Rough figures, taken from calculations and perturbed at random

monoclinic hafnium oxide, Ba_Hf-Fᵢ pair / approximate DFT-HSE06 (remark: Ba_Hf–F_i can rearrange into a lower defect; the host may rearrange around Ba_Hf(0); the host may rearrange around F_i(0); F_i can rearrange into a lower defect) / binding energy Eb for neutral defects (positive means attraction) 1.29 eV